Surrogate-model predictions

Formula, Symmetry, Case, Functional, Remark, Result
polar orthorhombic HfO2, Pca21, As atom occupying a Hf site next to P in place of one Hf atom, estimated HSE06, -, binding energy with the Fermi level at the conduction band's bottom -0.04 eV
4H-SiC, -, one Br atom in place of a host C atom paired with an interstitial Co atom at nearest-neighbour distance, ML-estimated HSE06, -, "binding energy, neutral complex from neutral partners 1.15 eV"
wurtzite GaN, P63mc, K interstitial next to one Ga atom in an interstitial position, surrogate HSE06, -, binding energy at E_F = mid-gap -0.94 eV
α-Al2O3, -, 0 state of Si_O with a neighbouring V_O, ML-r2SCAN, -, rate-limiting migration barrier 3.43 eV
antiferrodistortive SrTiO3, -, Na occupying one Sr site with In at a site normally held by Sr as its nearest neighbour, surrogate HSE06, -, binding energy (Fermi level at the conduction band's bottom) -0.11 eV
InGaZnO4, P2/m, "nearest-neighbor pair of Nb substituting for Zn and Na replacing an In atom, an ordered alloy", ML-HSE06, shallow levels aren't counted, transition level above valence band (+1/0) 2.74 eV
Si, Fd-3m, "interstitial Mn atoms, q = +2, diamond-cubic", ML-estimated r2SCAN, -, migration enthalpy 0.8 eV
bixbyite In2O3, -, nearest-neighbor pair of Zr at an In site and P in place of one In atom, estimated HSE06, -, binding energy for P_In(+2) + Zr_In(+1) → P_In–Zr_In(+3) -0.23 eV
α-quartz SiO2, -, nearest-neighbor pair of interstitial copper and a V_O vacancy, ML-HSE06, -, binding energy in the neutral charge state 1.78 eV
ZrO2, P21/c, "Al in interstitial configuration in charge state +1, monoclinic", ML-estimated r2SCAN, -, migration barrier 2.55 eV
beta-Ga2O3, -, I on O's site next to interstitial O, ML-HSE06, -, neutral-state association energy 1.63 eV
cubic ZnSe, -, Te on Se's site next to interstitial Se, surrogate HSE06, -, binding energy associated with Te_Se(0) + Se_i(+2) → Te_Se–Se_i(+2) 0.28 eV
rhombohedral YOF, -, Ru interstitial in charge state 0, surrogate HSE06, -, energy barrier for diffusion (excluding formation) 1.56 eV
wurtzite AlN, P63mc, nearest-neighbor pair of yttrium replacing an aluminum atom and an As_N substitution, ML-estimated HSE06, shallow levels aren't counted, transition level above valence band (+4/+3) 0.26 eV
zinc-blende CdTe, F-43m, bromine in place of one tellurium atom next to substitutional nitrogen on the tellurium sublattice, ML-HSE06, -, binding energy (positive if they attract) (Fermi level at mid-gap) 0.38 eV
h-BN, P63/mmc, Ga_B substitutional defect and a single Si atom replacing N side by side, ML-estimated HSE06, shallow levels aren't counted, transition level above valence band (+3/+2) 0.73 eV